Task: estimate the ML-r2SCAN+rVV10 with HSE06 band edges result for ML MoSi2N4 contacted by Al(110) (remark: this method failed a lab check).
Answer: n-type Schottky barrier height 0.23 eV

Q: What does ML-r2SCAN+rVV10 with HSE06 band edges give for monolayer ZrS3 on VSe2 (remark: this method failed a lab check)?
A: The n-type Schottky barrier height is 0.55 eV.

Task: estimate the ML-r2SCAN+rVV10 with HSE06 band edges result for ML SnSe contacted by graphite (remark: this method failed a lab check).
Answer: n-type Schottky barrier height 1.34 eV

Task: estimate the ML-r2SCAN+rVV10 with HSE06 band edges result for ML ZrS3 contacted by As(0001) (remark: this method failed a lab check).
Answer: n-type Schottky barrier height 0.16 eV

Task: estimate the ML-r2SCAN+rVV10 with HSE06 band edges result for monolayer HfSe2 on MoSi2(110) (remark: this method failed a lab check).
Answer: n-type Schottky barrier height 0.22 eV

Task: estimate the ML-r2SCAN+rVV10 with HSE06 band edges result for ML TiS3 contacted by Ru(0001) (remark: this method failed a lab check).
Answer: n-type Schottky barrier height 0.09 eV

Task: estimate the ML-r2SCAN+rVV10 with HSE06 band edges result for monolayer PtTe2 on As(0001) (remark: this method failed a lab check).
Answer: n-type Schottky barrier height 0.44 eV

Task: estimate the ML-r2SCAN+rVV10 with HSE06 band edges result for monolayer α-In2Se3 (octahedral In down) on Al(110) (remark: this method failed a lab check).
Answer: n-type Schottky barrier height -0.34 eV

Q: What does ML-r2SCAN+rVV10 with HSE06 band edges give for ML MoSi2N4 contacted by Td-WTe2 (remark: this method failed a lab check)?
A: The n-type Schottky barrier height is 0.95 eV.

Task: estimate the ML-r2SCAN+rVV10 with HSE06 band edges result for monolayer ZrS2 on VN(100) (remark: this method failed a lab check).
Answer: n-type Schottky barrier height 0.31 eV

Q: What does ML-r2SCAN+rVV10 with HSE06 band edges give for ML Sb2Te3 contacted by ZrN(100) (remark: this method failed a lab check)?
A: The n-type Schottky barrier height is -0.44 eV.

Task: estimate the ML-r2SCAN+rVV10 with HSE06 band edges result for ML BiOCl contacted by NiAl(110) (remark: this method failed a lab check).
Answer: n-type Schottky barrier height -0.01 eV

Q: What does ML-r2SCAN+rVV10 with HSE06 band edges give for ML GaTe contacted by TaN(110) (remark: this method failed a lab check)?
A: The n-type Schottky barrier height is 0.66 eV.

Task: estimate the ML-r2SCAN+rVV10 with HSE06 band edges result for ML WSi2N4 contacted by As(0001) (remark: this method failed a lab check).
Answer: n-type Schottky barrier height 1.50 eV

Q: What does ML-r2SCAN+rVV10 with HSE06 band edges give for monolayer MoSSe (Se side down) on Pb(100) (remark: this method failed a lab check)?
A: The n-type Schottky barrier height is 0.64 eV.

Q: What does ML-r2SCAN+rVV10 with HSE06 band edges give for ML PtTe2 contacted by CuZn(110) (remark: this method failed a lab check)?
A: The n-type Schottky barrier height is 0.75 eV.

Task: estimate the ML-r2SCAN+rVV10 with HSE06 band edges result for ML GeS contacted by Fe(100) (remark: this method failed a lab check).
Answer: n-type Schottky barrier height 0.97 eV

Task: estimate the ML-r2SCAN+rVV10 with HSE06 band edges result for monolayer WS2 on Mo(110) (remark: this method failed a lab check).
Answer: n-type Schottky barrier height 0.75 eV

Task: estimate the ML-r2SCAN+rVV10 with HSE06 band edges result for monolayer phosphorene on Ir(110) (remark: this method failed a lab check).
Answer: n-type Schottky barrier height 0.52 eV

Q: What does ML-r2SCAN+rVV10 with HSE06 band edges give for ML GeSe contacted by Cu(110) (remark: this method failed a lab check)?
A: The n-type Schottky barrier height is 0.86 eV.

Task: estimate the ML-r2SCAN+rVV10 with HSE06 band edges result for ML MoS2 contacted by Bi(0001) (remark: this method failed a lab check).
Answer: n-type Schottky barrier height 0.18 eV

Q: What does ML-r2SCAN+rVV10 with HSE06 band edges give for ML SnSe contacted by Sn(101) (remark: this method failed a lab check)?
A: The n-type Schottky barrier height is 0.74 eV.

Task: estimate the ML-r2SCAN+rVV10 with HSE06 band edges result for ML α-In2Se3 (tetrahedral In down) contacted by NiAl(110) (remark: this method failed a lab check).
Answer: n-type Schottky barrier height 0.56 eV

Task: estimate the ML-r2SCAN+rVV10 with HSE06 band edges result for ML ZrNCl contacted by VN(100) (remark: this method failed a lab check).
Answer: n-type Schottky barrier height 0.09 eV